Estimates, from a fitted model

Columns: ML-estimated fundamental gap [eV]; ML-estimated thermal conductivity [W/(m K)]; ML-estimated Young's modulus [GPa]
CsSnCl2.3Br0.7, 2.50 0.62 25.1
Cs1.5K0.5SnGeBr6, 2.07 0.37 18.1
Dy0.24Lu0.76VO4, 3.65 6.3 143
Al0.95In0.05N, 5.43 30 302
LaSe0.29S1.71, 2.07 1.3 90
Ru0.1W0.9S2, 1.73 43 98
Ag0.36Cu1.44Se, 0.98 0.52 47.8
YMgPO, 2.40 5.3 157
InO6Sr2W, 2.07 2.8 156
FeRuO3, 0.90 9 211
Na4Ag9(SbS3)4, 2.00 0.33 27.6
Rb2Mg8CrN7, 1.93 3.2 127
BaLaCuS3, 2.38 1.1 72
Nd0.92Tb0.08V2BiO8, 2.64 1.9 100
ZnO0.8S0.2, 2.90 11 107
InP0.08As0.92, 0.45 11 72
Al1.1Co0.9O3, 2.46 11 336
Ti3S0.08O3.92, 0.18 4.2 236
Pb0.79Ag0.21Se, 0.39 0.61 55
In0.8Al0.2As (No. 216), 0.83 7.0 76
Na3PO3S, 4.84 1.5 53
La3AgGeSe7, 1.98 0.74 72
Sr2ZnGe2S6Se, 3.03 1.0 57
NbErO4, 4.95 2.9 173